Learned estimates of DFT results for possibly hypothetical materials

Q: What does ML-r2SCAN+rVV10 give for monoclinic C10H8In2N4O14S (C2/c)?
A: The conduction-band effective mass is 12.5 m_0.

Q: What does ML-DFT (r2SCAN) give for triclinic Co4RbK3C16O16 (P-1)?
A: The conduction-band effective mass is 22.9 m_0.

Q: What does ML-DFT (r2SCAN) give for orthorhombic SrHfAs2O8 (Pnma)?
A: The conduction-band effective mass is 0.56 m_0.

Task: estimate the ML-r2SCAN+rVV10 result for PtAsF (C2/m).
Answer: conduction-band effective mass 0.40 m_0

Q: What does ML-r2SCAN+rVV10 give for H16C7S2N8 (P1)?
A: The conduction-band effective mass is 4.7 m_0.

Q: What does ML-r2SCAN+rVV10 give for C18H12Lu2O14 (P-1)?
A: The conduction-band effective mass is 6.7 m_0.

Task: estimate the ML-r2SCAN+rVV10 result for tetragonal rubidium tetrabromopalladate (P4/mmm).
Answer: conduction-band effective mass 0.92 m_0

Q: What does ML-r2SCAN+rVV10 give for monoclinic C3H11AlOGe (C2/c)?
A: The conduction-band effective mass is 0.96 m_0.

Q: What does ML-r2SCAN+U give for monoclinic VZnLa2O6 (P21/c)?
A: The conduction-band effective mass is 6.6 m_0.

Q: What does ML-DFT (r2SCAN) give for RaCa(BO3)F (Cm)?
A: The conduction-band effective mass is 0.49 m_0.

Task: estimate the ML-r2SCAN+rVV10 result for orthorhombic rubidium guanidinate (Pnma).
Answer: conduction-band effective mass 1.36 m_0

Task: estimate the ML-r2SCAN+rVV10 result for Li3Nb3SnCl12O7 (C2).
Answer: conduction-band effective mass 8.6 m_0

Task: estimate the ML-r2SCAN+U result for BaAgMnF7 (Cc).
Answer: conduction-band effective mass 7.5 m_0

Q: What does ML-DFT (r2SCAN) give for rhombohedral ScZn4KO6 (R-3m)?
A: The conduction-band effective mass is 0.35 m_0.

Q: What does ML-DFT (r2SCAN) give for orthorhombic VAlK2H4 (Cmcm)?
A: The conduction-band effective mass is 0.90 m_0.

Q: What does ML-r2SCAN+rVV10 give for Li(NH3)Br (Cmc21)?
A: The conduction-band effective mass is 0.43 m_0.

Q: What does ML-DFT (r2SCAN) give for K3NiO2 (P41212)?
A: The conduction-band effective mass is 12.1 m_0.

Q: What does ML-HSE06 with spin-orbit coupling where it matters, over all directions give for tetragonal Pb2IBrF2 (P4/nmm)?
A: The conduction-band effective mass is 0.39 m_0.

Q: What does ML-DFT (r2SCAN) give for K2CaV2O7 (P-1)?
A: The conduction-band effective mass is 14.6 m_0.

Q: What does ML-r2SCAN, without spin-orbit coupling, over all directions give for monoclinic Mg2OCl2 (P21/m)?
A: The conduction-band effective mass is 0.38 m_0.

Q: What does ML-r2SCAN+U give for orthorhombic SrLi2Br4 (Cmmm)?
A: The conduction-band effective mass is 0.40 m_0.

Task: estimate the ML-r2SCAN+U result for monoclinic SnAl4Bi4SrO15 (Cm).
Answer: conduction-band effective mass 0.52 m_0

Task: estimate the ML-r2SCAN+rVV10 result for monoclinic SnTiO3F2 (P21/c).
Answer: conduction-band effective mass 2.07 m_0

Q: What does ML-DFT (r2SCAN) give for hexagonal Mg3LaP3 (P63/mmc)?
A: The conduction-band effective mass is 0.53 m_0.

Task: estimate the ML-r2SCAN+rVV10 result for monoclinic UCa2Na3Te6 (C2/m).
Answer: conduction-band effective mass 5.1 m_0

Q: What does ML-r2SCAN+U give for tetragonal TlCa2F6 (P42/mnm)?
A: The conduction-band effective mass is 3.6 m_0.

Q: What does ML-DFT (r2SCAN) give for monoclinic Ru2MnNa2F12 (C2/c)?
A: The conduction-band effective mass is 34 m_0.

Q: What does ML-r2SCAN+rVV10 give for monoclinic Ba3As14 (P21/c)?
A: The conduction-band effective mass is 0.86 m_0.

Q: What does ML-DFT (r2SCAN) give for hexagonal yttrium metaborate (P63/mmc)?
A: The conduction-band effective mass is 0.74 m_0.

Q: What does ML-r2SCAN+rVV10 give for tetragonal InTlSb2O6 (P-42m)?
A: The conduction-band effective mass is 0.90 m_0.

Q: What does ML-r2SCAN+rVV10 give for C2H4MgCl2N4 (P1)?
A: The conduction-band effective mass is 4.6 m_0.

Q: What does ML-DFT (r2SCAN) give for monoclinic Be2GeO4 (P21/c)?
A: The conduction-band effective mass is 0.51 m_0.